Estimates, from a fitted model

For each compound: ML-estimated formation energy [eV/atom]; ML-estimated bulk modulus K [GPa]
tantalum rhodium fluoride (TaRhF8) -2.7, 28.1
BiS0.94IO0.06 -0.42, 23.6
cerium silicide (CeSi11) -0.17, 96
LiNdF4 [P-6] -4.1, 81
AlCaSiS4F -1.9, 59
Sc2C3N6 [C2/m] -0.76, 84
zirconium germanide (ZrGe3) -0.53, 109
EuOF -3.8, 132
Cd5Rh2 -0.19, 100
KTmO2 -3.1, 88
LiTlO2 -1.3, 96
Mg2In2GeO7 -2.3, 157
beryllium copper sulfide (BeCuS2) -0.71, 97
Eu10ScBi7 -1.1, 37.7
SnKAsO5 -1.9, 66
Cu0.58Si0.036O0.084Sn0.3 -0.18, 96
beryllium barium sulfide (Be0.1Ba0.9S) -2.3, 47.7
thallium arsenide (TlAs) 0.00, 49.3
Sr7Mo3 0.18, 18.0
scandium aluminum nitride (Sc0.68Al0.32N) -1.9, 198
Rb2SWO6 -2.0, 25.9
AgCAs 0.67, 41.9
InPt4 -0.32, 228
KHf4Pt2 -0.67, 84